Right, the ML-estimated Debye temperature of EuCo1.7Ni0.3As2 (space group I4/mmm) is 315 kelvin.
The ML-estimated fusion temperature associated with IBr3 is 428 K.
Typical value at room temperature, ML-estimated band gap of Bi0.5Rh0.5AgOS: 1.33 eV
The ML-estimated effective mass of Cd2Si is of order 0.21 free electron masses.
The ML-estimated thermal conductivity of CeBi2O5 (C2/c) is on the order of 1.95 W/(m K).
The room-temperature ML-estimated band gap of NaLa2NbO6 comes to 3.99 eV.
Pr3B2Ir13? ML-estimated bulk modulus is 200 GPa.
Short answer: ML-estimated melting point of SiAgTeO6 is 1000 K.